Estimates for ideal, clean interfaces

formula  theory  interface separation energy [J/m²]
I4/m Nb4N5(100) on Pm-3m LuPd(100)  surrogate r2SCAN+rVV10  3.6
RbI(100) with a CaO(100) overlayer  surrogate r2SCAN+rVV10  0.3